ML-r²SCAN+rVV10 with HSE06 band edges predicts that rhombohedral ZrCl2(0001) contacted by orthorhombic MoGe2(101) (remark: this method failed a lab check) has a Schottky barrier height for electrons of 1.08 eV.
ML-r²SCAN+rVV10 with HSE06 band edges predicts that rhombohedral Sb2TeSe2(0001) contacted by tetragonal MoSi2(001) (remark: this method failed a lab check) has a Schottky barrier height for electrons of -0.16 eV.
ML-r²SCAN+rVV10 with HSE06 band edges predicts that orthorhombic BaSiN2(010) contacted by cubic PrB6(111) (remark: this method failed a lab check; 4f levels left out) has a Schottky barrier height for electrons of 3.70 eV.
ML-r²SCAN+rVV10 with HSE06 band edges predicts that rhombohedral IrF3(10-14) contacted by tetragonal In(110) (remark: this method failed a lab check) has a Schottky barrier height for electrons of 2.21 eV.
ML-r²SCAN+rVV10 with HSE06 band edges gives cubic KTaO3(110) contacted by orthorhombic Co2Si(001) (remark: this method failed a lab check) a Schottky barrier height for electrons of -0.15 eV.
ML-r²SCAN+rVV10 with HSE06 band edges gives orthorhombic YF3(010) contacted by cubic GdSb(100) (remark: this method failed a lab check; 4f levels left out) a Schottky barrier height for electrons of 2.99 eV.
ML-r²SCAN+rVV10 with HSE06 band edges predicts that monoclinic Y2SiO5(20-1) contacted by hexagonal YCu5(0001) (remark: this method failed a lab check) has a Schottky barrier height for electrons of 1.90 eV.
ML-r²SCAN+rVV10 with HSE06 band edges gives cubic Sr3BiN(110) contacted by hexagonal YB2(11-20) (remark: this method failed a lab check) a Schottky barrier height for electrons of 0.23 eV.